amorphous Ge77Al23 oxynitride with 32% N / ML-r2SCAN (remark: a learned potential made the glass) / formation energy -1.77 eV/atom
cubic OsSi(100)/tetragonal Sr4As2O(001) heterostructure / ML-r2SCAN+rVV10 with HSE06 band edges / valence offset (film less substrate) 0.66 eV
PtSrSi (101) (Pnma) / an ML model of the study of adsorption in HSE06 (starting from r2SCAN's structures) / adsorption energy of H2O by HSE06 -0.75 eV
amorphous Al62Si38 oxynitride with 28% N / ML-r2SCAN (remark: a learned potential made the glass) / formation energy -2.45 eV/atom
Ce8Eu7GdH16O16 (Cm) / ML-r2SCAN / electron effective mass 2.65 m_e
P63/mmc Pm(0001) on P42/nmc ZrO2(100) / ML-r2SCAN+rVV10 (remark: this method failed a lab check) / work of separation 1.98 J/m²
Np4RbC15 (0001) (P-6m2) / ML-r2SCAN / adsorption energy of H by r2SCAN 0.02 eV
cubic CaS(100) with a bcc Na(110) overlayer, coincidence cell 2 / ML-r2SCAN+rVV10 with HSE06 band edges (remark: this method failed a lab check) / electron barrier 0.37 eV
AgSi2P3O12 (0001) (P-3m1), from the bulk band edges / ML-HSE06 / ionization potential 7.18 eV
Ga7Fe9O24 (P1) / ML-r2SCAN+U and HSE06 / electronic permittivity 4.58
BaPtV2O8 (C2/m) / ML-r2SCAN+U / hole mass 2.59 m_e
Na5S3 (201) (C2/m) / ML-PBEsol / surface energy 0.28 J/m2
Ni2SbTe3 (C2/m) / ML-r2SCAN / bulk modulus 45.9 GPa
quaternary Heusler AlCoFeTi / ML-r2SCAN, quasi-harmonic to first order / mean linear thermal expansion at 300 K by r2SCAN 6.9 10⁻⁶/K
a-ZrO2 covered by WNb / ML-r2SCAN (remark: a learned potential made the glass; this method failed a lab check) / effective work function 3.94 eV
C12H12Cl4O2 (C2/c) / ML-r2SCAN+rVV10 / hole mass 6.9 m_e
chalcopyrite CaGeN2(110)/orthorhombic Ta3N5(001) junction / ML-r2SCAN+rVV10 (remark: this method failed a lab check) / work of separation 2.45 J/m²
Sc3CH3F8 (Cm), Al_C / ML-r2SCAN with HSE06 band edges (remark: further charges may be stable) / transition level above valence band (0/-1) 3.88 eV
Ir3MnH6 (P1) / ML-r2SCAN / shear modulus 47.5 GPa
GaGe2 (Pnma), Ge–Ga antisite pair, charge: 0 / ML-r2SCAN / energy to exchange two nearby atoms 0.45 eV
NbCu3S4 (P-43m), F_S / ML-HSE06 (remark: further charges may be stable) / transition level above valence band (0/-1) 2.60 eV
a-Ta0.8Si0.2O2.06N0.23 on top of GaN / ML-r2SCAN with hybrid band edges (remark: a learned potential made the glass; this method failed a lab check) / electron barrier 1.23 eV
Y(0001)/monolayer phosphorene contact / ML-r2SCAN+rVV10 / unrelaxed work of separation 3.87 J/m²
CsB3H8 (Cmcm) / ML-r2SCAN (remark: without LO-TO splitting) / highest zone-center phonon 2562 cm-1